Machine-learning estimates, not calculations

| compound | theory | remark | work of separation [J/m²] |
|---|---|---|---|
| pyrite-type PdAs2(100)/hexagonal InN(11-20) | ML-predicted r²SCAN+rVV10 | this method failed a lab check: work of separation | 2.34 |
| SiO2(001) (I-42d)/tetragonal Ba3SiO5(112) | ML-predicted r²SCAN+rVV10 | - | 1.52 |